Estimates, from a fitted model

For each compound: ML-estimated Young's modulus [GPa]; ML-estimated highest phonon frequency [meV]; ML-estimated volume per atom [Å³]; ML-estimated ΔH_f [eV per atom]; ML-estimated temperature of fusion [K]
Ti7.17Re0.83B2 is 232, 71, 14.3, -0.43, 1875
Cr2.75Ni3.25 [Fm-3m] is 258, 34, 11.5, 0.01, 1563
Cr0.92Co0.08 is 282, 42, 11.9, 0.07, 1845
Co5Si0.63Ge0.37B2 is 239, 77, 9.6, -0.31, 1518
Mn0.6Ni0.4 is 164, 35, 12.8, -0.16, 1400
rhombohedral SiAu5 [R32] is 66, 27, 16.6, 0.00, 976
ZrGaAg3Te5 is 36.3, 28, 29, -0.46, 1089
Cu5Sn3Ge3S11 is 72, 47, 21, -0.43, 970
Pt4.1Ir1.9 is 280, 24, 14.7, 0.07, 2104
As0.06Co0.94 is 193, 37, 11.4, -0.02, 1511
Ho2SiNiGe3 is 139, 42, 18.4, -0.72, 1467
Lu2V2C3 is 246, 97, 13.0, -0.64, 2388
Pd0.96Cu0.04 is 133, 28, 14.8, -0.02, 1733
CoBiSeO is 84, 60, 17.7, -0.73, 1168
Al7Ga10As17 is 108, 46, 23, -0.51, 1484
FeCd is 108, 27, 16.2, 0.15, 1173